According to ML-r²SCAN, W4CoIr3 in Pmm2 has a resistivity at 300 K of 22.2 μΩ cm. According to ML-r²SCAN, Na4BeFeSi4O12Br in I-4 (remark: without LO-TO splitting) has a highest zone-center phonon of 1096 cm-1. According to ML-r²SCAN, Ca4ScPd5 in P4/mmm has a formation energy of -0.70 eV/atom. According to ML-r²SCAN+rVV10, an orthorhombic GdAlO₃(100)/rutile RuO₂(110) junction (remark: this method failed a lab check) has a work of separation of 2.04 J/m². According to ML-HSE06, substitutional C on the P site in zinc phosphide ZnP₂ in P4₃2₁2, #96 (remark: further charges may be stable) has a transition level above valence band (0/-1) of 0.52 eV. At the ML-r²SCAN level, BaCN₂ in R3̄m, #166 shows a mean linear thermal expansion at 300 K of 11.4 ppm/K. According to ML-r²SCAN, SmY₄AgSn₂S₁₂(101̄) surface in P2₁, #4 (remark: 4f levels left out) has an ionization potential of 5.69 eV. According to ML-r²SCAN, a-SiO₂/(Na,Eu)Ox/a-HfO₂ (Na:Eu = 75:25 in the interlayer) (remark: a learned potential made the glass; this method failed a lab check; the HfO2 is largely crystalline) has a threshold shift of -1.346 V. At the ML-r²SCAN level, Ag₂SO₃ in P2₁/c, #14 shows a static dielectric constant of 9.4. According to ML-r²SCAN, Ir₂Pd₃ intermetallic in P6₃/mmc, #194 has a mean linear thermal expansion at 300 K of 9.8 ppm/K. According to ML-r²SCAN+rVV10, a (001)-oriented surface of calcium nickel carbide CaNiC in P4/nmm, #129 has a work function of 3.07 eV. According to ML-r²SCAN, Na₂Zr(OH)₆ in P3̄, #147 has a hole mass of 5.3 m_e. According to ML-r²SCAN+rVV10, SnSeS in bilayer form (remark: this method failed a lab check) has a work of separation of 0.250 J/m². According to ML-r²SCAN, Mg6Ge4C4O7 in P-3m1 has a bulk modulus of 171 GPa. According to ML-HSE06+SOC, Zn0.375Cd0.625S/Zn0.125Cd0.875S on Si0.5Ge0.5(001) (remark: this method failed a lab check) has a hole barrier from the first layer into the second of -0.03 eV. According to ML-r²SCAN with HSE06 band edges, substitutional Eu on the Hf site in Ca₃Lu₂Hf₃ZrO₁₄ in P2₁, #4 (in the growth regime where the defect forms most readily) (remark: further charges may be stable) has a formation energy with Fermi level in mid gap of 0.44 eV. At the ML-r²SCAN+rVV10 with HSE06 band edges level, cubic LaPb₃(110) deposited on orthorhombic Sc₂Se₃(001) (remark: this method failed a lab check) shows an electron barrier of 0.16 eV. At the ML-r²SCAN, averaged at 300 K, over all directions level, the scandium aluminum titanium oxide ScAlTiO₅ in Amm2, #38 shows a mean hole mass of 1.97 mₑ. At the ML-r²SCAN with HSE06 band edges level, Ag on Hg's site in Ag2HgGeSe4 in Pc (in the growth that favours it most) (remark: further charges may be stable) shows a formation energy with Fermi level in mid gap of 0.25 eV. According to ML-r²SCAN, the nickel indium arsenide Ni₇InAs₂ in I4/mmm, #139 has a bulk modulus of 168 GPa. According to ML-r²SCAN with hybrid band edges, amorphous Si0.7Nb0.3O1.84N0.2 on 4H-SiC (remark: a learned potential made the glass; this method failed a lab check) has an electron barrier of 0.87 eV. At the ML-r²SCAN on a learned potential's paths level, vacancy-mediated Cd self-diffusion in Cd₈Si₂Ge₆Sb₃As₄P₉ in C2, #5 (ion charge: 2, path: the easiest) shows a migration barrier of 0.83 eV. At the ML-HSE06 level, Cu2CoGeTe4 in I-42m shows an estimated band gap of 0.63 eV. At the ML-HSE06 level, SbCoO₃ in R3̄, #148 shows an estimated band gap of 3.27 eV. At the ML-r²SCAN+rVV10 level, Ni2NbSe2 in Pnma shows an estimated band gap of 0.00 eV. At the ML-HSE06+SOC level, Si0.84375Ge0.0625Sn0.09375/Si0.5625Ge0.4375 on Ge(001) (remark: this method failed a lab check) shows a hole barrier from the first layer into the second of -0.09 eV. At the ML model of the study of a defect (r²SCAN, against HSE06's band edges) level, substitutional F on the O site in zinc oxide ZnO in P6₃mc, #186 (remark: further charges may be stable) shows a defect's formation energy in mid-gap, under the growth that favours it of -0.74 eV. According to ML-r²SCAN+rVV10, a-SiO₂-MgO-ZrO₂ (molar ratio 80:11:9) (remark: a learned potential made the glass) has a density of 2.56 g/cm³. At the ML-r²SCAN+rVV10 level, a-HfO₂-ZnO-ZrO₂-Ga₂O₃ (molar ratio 42.1:33.7:18.9:5.3) (remark: a learned potential made the glass) shows a Young's modulus of 125 GPa. According to ML-r²SCAN, a (102)-oriented surface of Pd₃Pt₅Au₄ intermetallic in P4/mmm, #123 has a work function of 5.41 eV. At the ML-r²SCAN level, a (001)-oriented surface of Ta₁₃Nb₂ intermetallic in P4₂/mnm, #136 shows a surface energy of 2.71 J/m2. At the ML-r²SCAN+rVV10 level, Ra₃OS₂ in P3̄m1, #164 shows a hole mass of 1.41 m_e.